Estimates, from a fitted model

For each compound: ML-estimated bulk modulus [GPa]; ML-estimated thermal conductivity λ [W/(m K)]; ML-estimated Debye temperature [K]; ML-estimated melting point [K]; ML-estimated highest phonon frequency [cm⁻¹]
Ta0.89W0.11B: 313 48 569 3300 700
ClCoO4Re: 30.5 2.4 240 940 960
H8KN4Y: 25.4 2.2 365 680 3400
CrFH4NaO6S: 41.0 1.4 429 780 2900
As2Ca8Se13: 41.9 1.0 238 1300 290
Mo3Sb6Te: 112 3.7 280 1500 270
Ca1.4Mg0.987Fe0.01Mn0.002C1.601O6: 95 4.3 546 1400 1500
NFe3B [P4mm]: 219 14 559 1500 910
Pt0.97Er0.03: 274 42 234 2000 200
Ca2Ni7Nb4: 143 20 350 1500 300
Fe2SnRh [I4/mmm]: 161 25 312 1500 230
Sr2CaCu2Bi0.5B1.5O8: 97 2.0 395 1600 1200
Al(IO3)3 (aluminum iodate): 37.1 1.6 280 760 880
AsGePd: 115 11 296 1000 270
Li15P4: 31.0 8 621 1200 450
O7Yb2Zr2: 182 2.5 506 2500 750